{"compound": "GaAs0.4375P0.5625/Al0.5Ga0.5As0.5P0.4375Sb0.0625 on Si(001)", "method": "ML-HSE06 with spin–orbit coupling", "remark": "this method failed a lab check", "conduction band discontinuity ΔEc (positive if higher in Al0.5Ga0.5As0.5P0.4375Sb0.0625) [eV]": -0.17}
{"compound": "AlTi3Ta2", "space_group": "P63/mmc", "method": "ML-r2SCAN meta-GGA", "elastic shear modulus [GPa]": 70}
{"compound": "CaS(100) [Fm-3m] on top of Na2Te(111) [Fm-3m], lattice match 2", "method": "ML-r2SCAN+rVV10", "remark": "this method failed a lab check", "work of separation [J/m2]": 0.39}
{"compound": "(20-1)-oriented Ag2SrGeSeS3 surface", "space_group": "P1", "method": "an ML model of the study of adsorption in HSE06+D4 (starting from r2SCAN's structures)", "adsorption energy E_ads of OH calculated using HSE06 with the D4 dispersion correction [eV]": 0.43}
{"compound": "BaCd2H6Cl4", "space_group": "Pc", "method": "ML-r2SCAN and r2SCAN+rVV10", "εs": 8.8}
{"compound": "ZrO2(001) [P42/nmc]/GaP(110) [F-43m] interface", "method": "ML-r2SCAN+rVV10 with HSE06 band edges", "valence band discontinuity ΔEv (positive if higher in ZrO2) [eV]": -3.53}
{"compound": "C18H20O", "space_group": "P-1", "method": "ML-r2SCAN+rVV10", "predicted band gap Eg [eV]": 3.23}
{"compound": "In4SnGeH36C12Cl8", "space_group": "P-1", "method": "ML-r2SCAN meta-GGA", "optical dielectric constant calculated with r2SCAN": 2.87}
{"compound": "ordered Mg0.5Cd0.5GeAs2", "space_group": "I-4", "method": "ML-r2SCAN and r2SCAN+rVV10", "electronic part of the relative permittivity (εel)": 11.8}
{"compound": "Hf23Nd6C", "space_group": "Fm-3m", "method": "ML-r2SCAN meta-GGA", "intraband plasma frequency [eV]": 1.98}
{"compound": "TiBGaAs", "space_group": "P4/mmm", "method": "ML-r2SCAN meta-GGA", "predicted band gap Eg [eV]": 0.00}
{"compound": "amorphous Sb68Ga32 oxide", "method": "ML-r2SCAN meta-GGA", "remark": "a learned potential made the glass", "static relative permittivity εr": 13.6}